ML estimates (not simulated directly):

TlY(SO4)2 (P-3m1) by ML-r2SCAN → me* 0.98 m_e
a-LaO1.29N0.14/InP heterojunction by ML-r²SCAN with hybrid band edges (remark: a learned potential made the glass; this method failed a lab check) → electron barrier height 2.02 eV
Ba5In2Se3S3 (R-3m) by ML-HSE06 → predicted bandgap energy 1.59 eV
TiN(100) contact to 1L SnS2 by ML-r²SCAN+rVV10 with HSE06 band edges (remark: this method failed a lab check) → Schottky barrier Φn 0.13 eV